Values estimated by a neural network for materials that may not exist (not simulated directly)

When a vanadium atom occupying an O lattice site in HfNb₃O₆ (space group R3̄) (Δμ at the growth limit of lowest defect ΔHf) is calculated with ML-r²SCAN with HSE06 band edges (remark: further charges may be stable), the defect formation energy E^f for a mid-gap Fermi level is 3.38 eV.